According to ML-r2SCAN with HSE06 band edges, Si(As) in aluminum arsenide (AlAs) (F-43m, no. 216) (remark: further charges may be stable) has an acceptor ionization energy (0/-) of 0.4 eV.
At the ML-DFT (r2SCAN) level, RbNaY2O4 (P63mc, no. 186) shows a CBM effective mass of 0.7 m_e.
At the ML-r2SCAN+rVV10 with HSE06 band edges level, R-3 manganese titanate (01-12) with a Fm-3m silver(111) overlayer (remark: this method failed a lab check) shows an n-type barrier height of 1.3 eV.
According to ML-DFT (r2SCAN), lanthanum monosilicide deposited on gallium nitride (0001) has a specific interfacial energy of 0.7 J/m^2.
At the ML-r2SCAN+rVV10 level, a P4/nmm praseodymium oxychloride (001)/P-43m Cu3VS4(110) junction (remark: this method failed a lab check) shows a work of separation of 0.5 J/m^2.
At the ML-HSE06 with spin-orbit coupling level, BeGaSiP3 (P31, no. 144) shows a predicted band-gap energy of 1.8 eV.
At the ML-GW (G₀W₀@r2SCAN) level, Ba2ScInTe3S2 (R-3m, no. 166) shows a predicted band-gap energy of 2.0 eV.
According to ML-r2SCAN+rVV10, glassy Hf0.59Al0.23Y0.18O0.718N0.718 (remark: a learned potential made the glass) has a Young's modulus of 150 GPa.
At the ML model of the study of adsorption in HSE06 (starting from r2SCAN's structures) level, the (201) surface plane of SnTi7O16 (P2/m, no. 10) shows a HSE06 adsorption energy of OH of 1.9 eV.
At the ML-DFT (r2SCAN) level, Mg5PdGa (P4/mmm, no. 123) shows a predicted band-gap energy of 0.0 eV.
According to ML-DFT-PBEsol, the (11-20) surface plane of Zr6NiSe2 (P-62m, no. 189) has a surface energy of 1.6 J/m^2.
According to ML-r2SCAN+rVV10, LaY2P3 (P-3m1) has an intraband plasma frequency of 1.2 eV.
According to ML-DFT (r2SCAN), the (101) surface plane of Fe8W (I4/mmm, no. 139) has a surface energy of 2.7 J/m^2.
According to ML-r2SCAN with HSE06 band edges, interstitial Si in InSiP3 (Pnma) (remark: further charges may be stable) has a (+/0) charge transition level above the VBM of 0.4 eV.
At the ML-DFT (r2SCAN) level, glassy P11Se68S21 (remark: a learned potential made the glass) shows a static relative permittivity of 8.
At the ML-r2SCAN+rVV10 level, amorphous Al83Ti10Pb7 oxide (remark: a learned potential made the glass) shows a density of 3.7 g/cc.